Compound	Space group	Method	Remark	Result
YLuS3	No. 62	ML-r²SCAN	-	E_f -2.36 eV atom⁻¹
Zn2PCl	No. 122	ML-r²SCAN+rVV10	-	E_f -0.66 eV atom⁻¹
a-Ge0.03As0.54Se0.43	-	ML-r²SCAN with HSE06's shift	a learned potential made the glass; this method failed a lab check	estimated Tauc optical gap 1.34 eV
Cr2ZrO8(1 2 0) surface	No. 31	ML-r²SCAN	-	valence band maximum below the vacuum level 8.44 eV
Tl(0001) on Ga2O3(01−12) (corundum type)	-	ML-r²SCAN+rVV10	this method failed a lab check	ideal work of separation (W_sep) 0.76 J m-2
interface between a-AlGaO3 and Ge	-	ML-r²SCAN with hybrid band edges	a learned potential made the glass; this method failed a lab check	ΔEc (insulator relative to the semiconductor) 1.29 eV
Co2B7Ru3W4	No. 71	ML-r²SCAN	-	shear modulus 183 GPa
K7RbTh8Ag8Cl48	P21	ML-HSE	-	estimated electronic band gap 4.59 eV